Surrogate-model predictions for known or invented materials (not simulated directly)

Crystal; Symmetry; Case; Method; Remark; Result
ML BiOI in contact with Cu3Au(111); -; -; ML-r2SCAN+rVV10 with HSE06 band edges; this method failed a lab check; ΦBn -0.5 eV
a-B–N–H (60 at.% B, 28 at.% N and 12 at.% H, 1.821 g/cc); -; -; ML-r2SCAN+rVV10; a learned potential made the glass; E 142 GPa
Ni12Al3As; P4/mmm; -; ML-r2SCAN+rVV10; -; modulus of elasticity in shear 105 GPa
Pu3Si6Mo5; P4_12_12, no. 92; (1 0 1) facet; ML-DFT (r2SCAN); -; electron work function 3.8 eV